# Estimates from a network trained on simulations for possibly hypothetical materials

[ML-HSE06] Cs2In6Ge3Te14 [P-3m1]: estimated band gap = 1.27 eV
[ML-HSE06] Cs8SnSb4 [Fd-3m]: estimated band gap = 0.84 eV
[ML-HSE06] Rb4Cr4Te7Se [R3m]: estimated band gap = 0.66 eV
[ML-HSE06] Tl3Ac(BO3)4 [R32]: estimated band gap = 2.69 eV
[ML-HSE06] LiAgP2S6 [P-4m2]: estimated band gap = 3.06 eV
[ML-GW (G₀W₀@r2SCAN)] HgIn2SnP4 [I-4]: estimated band gap = 0.80 eV
[ML-HSE06+D3] TiW17Se36 [P-6m2]: estimated band gap = 0.16 eV
[ML-HSE06] ordered K0.75Li0.25Si [P21/c]: estimated band gap = 2.03 eV
[ML-HSE06] Ti4InN [P63/mmc]: estimated band gap = 0.00 eV
[ML-HSE06] MnIrAsO6 [P-31c]: estimated band gap = 0.33 eV
[ML-HSE06] Rb2AgBiPb4Se2O15 [I-4]: estimated band gap = 3.39 eV
[ML-HSE06] Ba2HgSbO6 [Fm-3m]: estimated band gap = 0.00 eV
[ML-HSE06] Ba6Nb5VP6O33 [P21/c]: estimated band gap = 2.12 eV
[ML-HSE06] C12H12F3NCo3Se [P1]: estimated band gap = 2.73 eV
[ML-HSE06] Li5AsTe [I41md]: estimated band gap = 2.32 eV
[ML-HSE06] HgCdSeS [I212121]: estimated band gap = 0.88 eV